Output of a DFT surrogate for known or invented materials

| Formula | Symmetry | Method | ΔH$_f$ [eV atom⁻¹] |
|---|---|---|---|
| Ti8Si3SnSb12 | Cm | ML-r2SCAN | -0.4 |
| orthorhombic Ni$_{10}$SrP$_6$ | No. 64 | ML-r2SCAN | -0.6 |
| monoclinic Fe$_5$In$_2$Ti$_3$Si$_2$ | No. 15 | ML-r2SCAN | -0.2 |
| monoclinic AlRh$_5$Mg$_2$Si$_2$ | No. 8 | ML-r2SCAN | -0.8 |
| CsCa5Mg5AlSi12O36 | C2 | ML-r2SCAN | -3.2 |
| orthorhombic CrPaAs | No. 62 | ML-r2SCAN | -0.6 |
| CrBaB4 | P6/mmm | ML-r2SCAN | -0.2 |
| monoclinic Pt$_8$Al$_2$Nb | No. 12 | ML-r2SCAN | -0.7 |